Estimates, from a fitted model

# ML-estimated direct gap [eV]; ML-estimated elastic modulus [GPa]
TiB₂O₄ | 2.16 230
BaTmCuSe₃ | 2.18 70
H9AsGaI3C3 | 3.96 11
Ag₂CdSiS₄ | 2.97 48
Sb0.5Hf0.27N0.73O1.5 | 4.24 62
Na6WN4 | 3.28 66
Sn₀.₉₈Ge₀.₀₂S (Pnma, #62) | 1.28 49
Cd₀.₅Zn₀.₅O | 2.40 100
Cu₀.₈₁Ag₀.₁₉I | 2.50 34
Ca₀.₃₃V₁.₉₂Ni₀.₀₈O₅ (C2/m, #12) | 2.26 100
Y0.39Ga1.61O3 | 5.23 170
Sr2B4Se13 | 2.54 31
Cs₂Sr₃O₄ | 3.92 59
KInO₂ | 4.38 140
HgH₄Hf₂N₄Cl₂ | 3.52 54
Cs₄Sn₂Hg₉Se₆Cl₁₈ | 3.42 21
Cr₀.₀₉Ni₀.₉₁WO₄ (P2/c, #13) | 2.80 190
K₅GdGe₅Se₁₄ | 2.17 25
CdGa₂GeAs₄ | 1.07 90
NbAg3S4 | 2.91 31